Estimates, from a fitted model

For each compound: ML-estimated ΔH_f [eV/atom]; ML-estimated bulk modulus [GPa]; ML-estimated melting temperature [kelvin]; ML-estimated volume per atom [Å³]
Cl1 Eu3 O4 = -3.31 110 2035 16.2
Bi2 F8 Mn1 = -2.51 56 919 14.1
Ag1 H7 Yb2 = -0.36 48 881 10.3
Li4 O3 Sn1 = -1.93 51 1233 11.6
Cl5 Dy1 Rb2 = -2.48 16 981 32
Ni3 Sc2 Sn4 Tb3 = -0.75 90 1544 21
Sr4Cd3F14 = -3.45 77 1417 14.7
Cl1 O1 Sc1 = -3.34 43 1757 17.9
Co1 Mg5 Pd3 = -0.47 90 1130 16.8
La1 Mn3 = -0.08 61 1314 19.0
C7 Nb8 = -0.72 270 3331 11.7
Cs3 N3 W1 = -0.53 28 965 26
Na2Tm3Nb2As3O18 = -2.65 90 1483 13.2
Ca1 K8 O12 Pt1 V2 = -2.12 43 1206 17.2
Li1 Ni7 = -0.06 160 1509 11.0
Au1 Ni3 = 0.00 180 1484 12.4
VFe3 = -0.04 170 1595 11.7
Br<sub>2</sub>O<sub>5</sub> (bromine pentoxide) = 0.03 17 378 15.9
Be2 Rh1 Sc1 Se5 = -1.02 70 1480 19.2
CsLuCl4 = -2.56 19 1090 32
Fe4P2O11 = -2.05 160 1468 10.9
Bi4 Gd1 = -0.41 48 895 31
Br6 K2 Pb1 = -1.28 14 700 34
Cs2 H2 O5 S1 = -1.76 21 699 17.1